These calculated values have been blurred a little, so none is exact.

We consider a manganese-for-gallium substitution neighboring a zinc-for-gallium substitution in gallium nitride GaN, for which the approximate HSE06 binding energy (positive if they attract) (Mn_Ga(0) + Zn_Ga(-1) → Mn_Ga–Zn_Ga(-1)) is about -0.3 eV.
Within approximate r2SCAN, the segregation energy (from the interior of InP) for selenium substituted for arsenic or phosphorus at the interface between In<sub>0.5</sub>Al<sub>0.5</sub>As and the InP(001) substrate (incorporated dose: 1.43x10^14 at/cm2) comes to about 0.0 eV.
Applied to a tantalum-for-hafnium substitution neighboring a zirconium-for-hafnium substitution in monoclinic HfO<sub>2</sub>, approximate HSE06 gives the transition level below conduction band (0/-1) as about 0.7 eV.
Approximate r2SCAN+rVV10 | a Ta<sub>2</sub>B(001)/OsP<sub>2</sub>(101) stack (remark: this method failed a lab check: work of separation) | work of separation | 6.06 J/m²
Checked the approximate HSE06 shift of the band offsets (Si0.5Ge0.5 less Ge) for O_i at the Si<sub>0.5</sub>Ge<sub>0.5</sub>/Ge(001) heterointerface (incorporated dose: 1.55x10^14 at/cm2) (remark: the alloy is an ordered stand-in) and got about 0.05 eV.
Method: approximate r2SCAN; property: transition level above valence band (0/-1); structure: a carbon-for-nitrogen substitution neighboring a hafnium-for-aluminum substitution in aluminum nitride AlN; value: about 5.27 eV.
For a nitrogen-for-oxygen substitution neighboring a strontium-for-lanthanum substitution in A-La<sub>2</sub>O<sub>3</sub> (remark: the host may rearrange around N_O–Sr_La(+2); the host may rearrange around N_O–Sr_La(+1)), the approximate HSE06 transition level above valence band (+2/+1) is about 1.9 eV.
Question: For single-layer SnSe<sub>2</sub> contacted by Pd(100) (remark: the sheet didn't stay whole), what is the unrelaxed work of separation in approximate r2SCAN+rVV10? Answer: 4.25 J/m².
This section concerns diffusion of lanthanum-site indium via lanthanum vacancies in hexagonal La<sub>2</sub>O<sub>3</sub> (-3 charge state), whose top of the highest hop in which the guest moves in approximate r2SCAN is 1.78 eV.
The table lists the approximate r2SCAN vacancy formation energy for diffusion of niobium-site manganese via niobium vacancies in Nb as about 2.60 eV.
Result for an Ag<sub>3</sub>PS<sub>4</sub>(110)/GdVO<sub>4</sub>(110) stack, approximate r2SCAN+rVV10 level, work of separation: about 0.60 J/m².
Approximate HSE06 puts the binding energy (positive if they attract) (C_Si(0) + C_i(-1) → C_Si–C_i(-1)) for a carbon-on-silicon antisite defect neighboring a carbon interstitial in 4H-SiC at 3.7 eV.
Approximate HSE06 with spin–orbit coupling predicts the shift of the electron barrier for the sulfur impurity occupying silicon site 12, surrounded by 7 Ti, in an amorphous Ti<sub>0.50</sub>Si<sub>0.50</sub> contact layer on silicon (sample 13) to be about -0.11 eV.
The approximate HSE06 result for the partition energy (inside Al0.25Ga0.75N less inside GaN) of C incorporated on the N sublattice at the Al<sub>0.25</sub>Ga<sub>0.75</sub>N-on-GaN(0001) interface (incorporated dose: 2.85x10^14 at/cm2) is 0.21 eV.
At the approximate r2SCAN level, the segregation energy (from the interior of Si) for interstitial F at the Ge/Si(110) interface (incorporated dose: 0.8x10^14 at/cm2) is 0.02 eV.
When a TiO<sub>2</sub>(100) [P4<sub>2</sub>/mnm]/GdTaO<sub>4</sub>(010) junction (remark: 4f levels left out) is treated with approximate r2SCAN+rVV10 with HSE06 band edges, the valence offset (film less substrate) is about 0.23 eV.
In the approximate r2SCAN description of a Σ3(112) grain boundary in Ir with H in hole 1 and Si for its tight atom, the segregation energy per defect is about -0.7 eV.
